Estimates from a network trained on simulations for possibly hypothetical materials:

amorphous gallium bismuth indium oxide (Ga<sub>0.5</sub>Bi<sub>0.29</sub>In<sub>0.21</sub>O<sub>1.5</sub>) was studied in ML-r2SCAN meta-GGA (remark: a learned potential made the glass), where its DC dielectric constant equals 16.8.
Within ML-r2SCAN meta-GGA, amorphous boron germanium oxide (B<sub>0.93</sub>Ge<sub>0.07</sub>O<sub>1.535</sub>) (remark: a learned potential made the glass) is found to have a DC dielectric constant of 3.67.
amorphous Hf88Ti7Na5 oxide was studied in ML-r2SCAN meta-GGA (remark: a learned potential made the glass), where its DC dielectric constant equals 19.1.
amorphous bismuth tantalum oxide (Ta/(Bi+Ta) = 0.27) was studied in ML-r2SCAN meta-GGA (remark: a learned potential made the glass), where its DC dielectric constant equals 27.6.
Within ML-r2SCAN meta-GGA, amorphous Si59Sr21Ge20 oxide (remark: a learned potential made the glass) is found to have a DC dielectric constant of 6.57.
Within ML-r2SCAN meta-GGA, amorphous P56Si30Zr14 oxide (remark: a learned potential made the glass) is found to have a DC dielectric constant of 5.67.
Within ML-r2SCAN meta-GGA, amorphous Se-Zr (5 at.% Zr, balance Se) (remark: a learned potential made the glass) is found to have a DC dielectric constant of 9.0.
amorphous Ag49Ca27Al24 oxynitride with 59% N was studied in ML-r2SCAN meta-GGA (remark: a learned potential made the glass), where its DC dielectric constant equals 16.0.
Within ML-r2SCAN meta-GGA, amorphous SiZnON (33 at.% Si, 6.3 at.% Zn, 37.7 at.% O and 23.1 at.% N) (remark: a learned potential made the glass) is found to have a DC dielectric constant of 6.61.
Within ML-r2SCAN meta-GGA, amorphous La89Lu7Si4 oxynitride with 50% N (remark: a learned potential made the glass) is found to have a DC dielectric constant of 27.9.
amorphous Ba44Si33B23 oxide was studied in ML-r2SCAN meta-GGA (remark: a learned potential made the glass), where its DC dielectric constant equals 9.8.
amorphous Ba36Co27Zn25In12 oxide was studied in ML-r2SCAN meta-GGA (remark: a learned potential made the glass), where its DC dielectric constant equals 14.0.